compound & theory & remark & modulus of elasticity in tension [GPa] \\
\hline
B₂₂Co₄₆Fe₃₂ glass & ML-r2SCAN & a learned potential made the glass; the modulus is about 15% above a fully relaxed glass's & 184 \\
amorphous In₁₁Se₃₈Si₂₃Te₂₈ & ML-r2SCAN+rVV10 & a learned potential made the glass & 17 \\
amorphous Hf$_{0.9}$Si$_{0.05}$Ge$_{0.05}$O$_{x}$ & ML-r2SCAN+rVV10 & a learned potential made the glass & 143 \\
amorphous Zr₀.₈₈Si₀.₀₇Al₀.₀₅O₁.₉₇₅ & ML-r2SCAN+rVV10 & a learned potential made the glass & 136 \\
amorphous Ga₀.₄₅Zn₀.₄₃Zr₀.₁₂O₁.₃₄₅ & ML-r2SCAN+rVV10 & a learned potential made the glass & 103 \\
amorphous Bi₀.₅Ti₀.₃₁Zn₀.₁₉O₁.₅₆ & ML-r2SCAN+rVV10 & a learned potential made the glass & 68 \\
amorphous Ag14Si6Te76Se4 & ML-r2SCAN+rVV10 & a learned potential made the glass & 25 \\
amorphous Hf72Zr20W4Si4 oxide & ML-r2SCAN+rVV10 & a learned potential made the glass & 137 \\